formula  symmetry  method  remark  highest zone-center phonon [cm-1]
Pt3Se2  P-62m, No. 189  ML-r2SCAN+rVV10  without LO-TO splitting  235
spinel ZnCo2O4  -  ML-r2SCAN  without LO-TO splitting  710
K2WO4  C2/m  ML-r2SCAN  without LO-TO splitting  936
Y(HSeO3)2·2H2O  P21/c, No. 14  ML-r2SCAN+U+rVV10  without LO-TO splitting  3607
NdHfSbO6  P312, No. 149  ML-r2SCAN  without LO-TO splitting  685
LaHgZnP2  Cmc21, No. 36  ML-r2SCAN  without LO-TO splitting  306
Ca2SnVO6  I4/mmm, No. 139  ML-r2SCAN+U  without LO-TO splitting  794
CuScTe2  C2/m, No. 12  ML-r2SCAN+rVV10  without LO-TO splitting  241
YFeSc2O6  P-1, No. 2  ML-r2SCAN+U  without LO-TO splitting  669
CaCu2O3  Pmmn, No. 59  ML-r2SCAN  without LO-TO splitting  629
Y4SnTe4  C2/m  ML-r2SCAN+rVV10  without LO-TO splitting  185
Rb2Mg7B14C16  P1  ML-r2SCAN  without LO-TO splitting  1492
CaNb2O6  Pbam  ML-r2SCANh  without LO-TO splitting  891
SnSbSeTeF  C2/m  ML-HSE06+D3  without LO-TO splitting  308
SrSb2  P21/m, No. 11  ML-r2SCAN  without LO-TO splitting  165
Na2ScIO6  R-3, No. 148  ML-r2SCAN  without LO-TO splitting  790